Surrogate-model predictions

formula, method, remark, interfacial work of separation [J/m2]
P-62m TaN(11-20)/I4/mmm KrF2(112) interface, estimated r2SCAN+rVV10, this method failed a lab check: work of separation, 1.53
P213 PdGa(100) on P42/mnm ZnSb2O6(100), estimated r2SCAN+rVV10, this method failed a lab check: work of separation, 1.57
Pbcn FeAl3Si2(110)/Fm-3m Ni(111) interface, estimated r2SCAN+rVV10, -, 4.11
Im-3m Cs(111)/Fm-3m Ni(111) interface, estimated r2SCAN+rVV10, -, 0.9
P6_3/mmc Lu(0001)/Cmcm TiSi2(021) interface, estimated r2SCAN+rVV10, -, 3.33
P6_3/mmc RhTe(10-11)/Pnma PtSi(100) interface, estimated r2SCAN+rVV10, -, 2.47
P-42_1c Pd4S(100)/Cmce P(010) interface, estimated r2SCAN+rVV10, this method failed a lab check: work of separation, 2.07
Cmcm YSi(010)/Pm-3m ScAl3(110) interface, estimated r2SCAN+rVV10, -, 2.3
P4/mmm TiAlN2(001) [rock salt (100)] on P63/mmc YCuO2(11-22), estimated r2SCAN+rVV10, this method failed a lab check: work of separation, 2.03
Be(0001) on Al2O3(01−12) (corundum structure), estimated r2SCAN+rVV10, this method failed a lab check: a work of adhesion's change between two substrates, 1.19
InTaO4(010)–K(110) interface, estimated r2SCAN+rVV10, this method failed a lab check: a work of adhesion's change between two substrates, 1.25
Cmcm TaB(001) on P63/mmc Zr(10-11), estimated r2SCAN+rVV10, -, 4.73
R-3 CrBr3(0001)/Fm-3m Cs2GeF6(111) interface, estimated r2SCAN+rVV10, -, 0.19
P-6m2 ZrTe(10-10)/P-6m2 TaN(10-10) interface, estimated r2SCAN+rVV10, -, 0.44
Ia-3 Mg3P2(110) on Fm-3m PbS(110), estimated r2SCAN+rVV10, -, 1.12
Pm-3m SmRh(100)/I4/mcm Mo5Ge3(100) interface, estimated r2SCAN+rVV10, -, 3.68